Rough figures, taken from calculations and perturbed at random

We ran approximate HSE06 on the N_i defect directly beside Hf occupying one Al site in wurtzite AlN and found that its ε(+2/+1) referenced to the valence band edge is 1.09 eV. When interstitial Ti carrying total charge +1 in ZnTe (zinc-blende, unpaired electrons: 3) is calculated with approximate HSE06, the migration barrier (in all three dimensions) is 1.65 eV.